Fe(110)/LaPO4(001) | ML-r2SCAN+rVV10 with HSE06 band edges | Schottky barrier height for electrons: 3.0 eV
TiAl(101)/LaPO4(001) | ML-r2SCAN+rVV10 with HSE06 band edges | Schottky barrier height for electrons: 2.5 eV
Ni(111)/NaCl(110) | ML-r2SCAN+rVV10 with HSE06 band edges | Schottky barrier height for electrons: 2.5 eV
Be(0001)/Ta2O5(111) | ML-r2SCAN+rVV10 with HSE06 band edges | Schottky barrier height for electrons: 0.9 eV
Ni(001) on CaZrO3(001) (orthorhombic perovskite structure) | ML-r2SCAN+rVV10 with HSE06 band edges | Schottky barrier height for electrons: 1.9 eV
Pd(111)/tetragonal zirconia-structured HfO2(001) | ML-r2SCAN+rVV10 with HSE06 band edges | Schottky barrier height for electrons: 2.4 eV
La(001)/CaZrO3(001) | ML-r2SCAN+rVV10 with HSE06 band edges | Schottky barrier height for electrons: 0.7 eV
Bi(0001)/ZnGa2O4(001) | ML-r2SCAN+rVV10 with HSE06 band edges | Schottky barrier height for electrons: 1.0 eV
Os(0001)/SrF2(111) | ML-r2SCAN+rVV10 with HSE06 band edges | Schottky barrier height for electrons: 3.8 eV
Mo(110)/SrO-terminated SrTiO3(001) | ML-r2SCAN+rVV10 with HSE06 band edges | Schottky barrier height for electrons: 0.2 eV
Cu(001)/LaGaO3(120) | ML-r2SCAN+rVV10 with HSE06 band edges | Schottky barrier height for electrons: 2.3 eV
Re(0001)/La2O3(0001) | ML-r2SCAN+rVV10 with HSE06 band edges | Schottky barrier height for electrons: 1.9 eV